Surrogate-model predictions

estimated r²SCAN+rVV10 gives Pm-3m VIr3(110) on R3c LiNbO3(11-20) (remark: this method failed a lab check: work of separation) a work of separation of 2.35 J m-2.

estimated r²SCAN+rVV10 predicts that molybdenum disilicide (101) (I4/mmm) deposited on barium disilicate (100) (Pnma) (remark: this method failed a lab check: work of separation) has a work of separation of 0.33 J m-2.